Surrogate-model predictions

Calculations on Nb (110) on a LaGaO3 (120) (orthorhombic perovskite type) substrate with surrogate r²SCAN+rVV10 (remark: this method failed a lab check: a work of adhesion's change between two substrates) yield a W_sep of 2.35 J m⁻².
Calculations on a film of MoC (10-11) on Zr3Al3C5 (0001) with surrogate r²SCAN+rVV10 yield a W_sep of 2.6 J m⁻².
Calculations on a film of YPd3 (111) on ScSi (001) with surrogate r²SCAN+rVV10 yield a W_sep of 2.81 J m⁻².
With surrogate r²SCAN+rVV10, we obtain for a film of Sr (0001) on K (111) a W_sep of 0.42 J m⁻².
Calculations on Pb (111) on a ZnAl2O4 (001) (spinel type) substrate with surrogate r²SCAN+rVV10 (remark: this method failed a lab check: a work of adhesion's change between two substrates) yield a W_sep of 0.45 J m⁻².
With surrogate r²SCAN+rVV10, we obtain for a film of Ir3Ge7 (100) on TaAs2 (10-1) a W_sep of 1.67 J m⁻².
Calculations on Pnma PdGe(011) on Pbam PbZrO3(011) with surrogate r²SCAN+rVV10 (remark: this method failed a lab check: work of separation) yield a W_sep of 1.16 J m⁻².
Calculations on a film of Ni3Sn4 (001) on CdO (100) with surrogate r²SCAN+rVV10 (remark: this method failed a lab check: work of separation) yield a W_sep of 1.11 J m⁻².
Calculations on a film of LaCd (100) on Cu3VSe4 (100) with surrogate r²SCAN+rVV10 (remark: this method failed a lab check: work of separation) yield a W_sep of 2.27 J m⁻².
Calculations on a film of Te (10-10) on Hf2N2S (01-11) with surrogate r²SCAN+rVV10 yield a W_sep of 0.43 J m⁻².
With surrogate r²SCAN+rVV10, we obtain for a film of ZrN (100) on Rb2S (111) (remark: this method failed a lab check: work of separation) a W_sep of 0.36 J m⁻².
With surrogate r²SCAN+rVV10, we obtain for a film of DyH2 (111) on LaCuO2 (11-20) (remark: this method failed a lab check: work of separation) a W_sep of 1.02 J m⁻².